# Learned estimates of DFT results (not simulated directly)

the β-Al$_{0.75}$In$_{0.25}$GaO$_3$–β-Al$_{1.5}$In$_{0.25}$Ga$_{0.25}$O$_3$ heterointerface, pseudomorphic on β-In$_{0.5}$Ga$_{1.5}$O$_3$($\bar{2}$01) was studied in an ML model of a dielectric-dependent hybrid + spin-orbit coupling (remark: this method failed a lab check), where its valence-band edge of β-Al$_{0.75}$In$_{0.25}$GaO$_3$ above that of β-Al$_{1.5}$In$_{0.25}$Ga$_{0.25}$O$_3$ equals 0.3 eV.